Learned estimates of DFT results for possibly hypothetical materials (not first-principles results)

orthorhombic HoPS (space group Pnma), (101) face, from the bulk band edges by ML-r²SCAN (remark: 4f levels left out) → ionization potential 4.2 eV
triclinic Li2SiS3 (space group P-1), (010) face, from the bulk band edges by ML-r²SCAN+rVV10 → ionization potential 6.2 eV
monoclinic CsBi(CO3)2 (space group P2_1), (100) face, from the bulk band edges by ML-HSE → ionization potential 7.2 eV
monoclinic Sr24Sb3AsP12 (space group P2_1/m), (103) face, from the bulk band edges by ML-r²SCAN+rVV10 → ionization potential 2.8 eV
monoclinic HfSi2O6 (space group C2/c), (100) face, from the bulk band edges by ML-HSE → ionization potential 9.6 eV
tetragonal Ba2Ag2MgO2Se2 (space group I4/mmm), (105) face, from the bulk band edges by ML-r²SCAN → ionization potential 4.1 eV
trigonal ZnSbPO6 (space group P-31c), (10-12) face, from the bulk band edges by ML-r²SCAN → ionization potential 8.5 eV
Cu2VO4 (space group C2/c), (110) surface, from the bulk band edges by ML-HSE → ionization potential 6.6 eV